Machine-learning estimates, not calculations

Formula  Space group  System  Method  Remark  Result
diamond (C)  -  Bi_C substitutional defect directly beside Mg on the C sublattice  surrogate HSE06  -  fixed-charge binding energy (q = 0) 4.65 eV
polar orthorhombic HfO2  -  As on the Hf sublattice with a single Zr atom replacing Hf as its nearest neighbour  surrogate HSE06  -  complex binding energy with E_F at the host's own trapped hole's level 0.05 eV
zircon, ZrSiO4  -  +1 state of diffusing As interstitials  estimated r2SCAN  -  migration barrier 0.64 eV
3C-SiC  F-43m  Zn on the Si sublattice as a nearest neighbour of an extra Fe atom between lattice sites  estimated HSE06  -  binding energy with the Fermi level at the valence band's top 2.25 eV
bixbyite In2O3  -  interstitial Co beside Ga replacing an O atom  ML-estimated HSE06  -  binding energy (positive if they attract) (Ga_O(+3) + Co_i(+1) → Ga_O–Co_i(+4)) -0.71 eV
silicon  -  K_i-N_i pair  ML-predicted HSE06  shallow levels aren't counted  energy of the +2/+1 transition above the valence band top 0.11 eV
monoclinic ZrO2  -  nearest-neighbour pair of the Ta_Zr substitutional defect and Ba occupying one Zr site  ML-estimated HSE06  shallow levels aren't counted  transition level for -1/-2 relative to the VBM 4.94 eV
bulk hexagonal BN  -  1NN complex of interstitial H with La substituting for B  estimated HSE06  -  fixed-charge binding energy (q = +1) 2.18 eV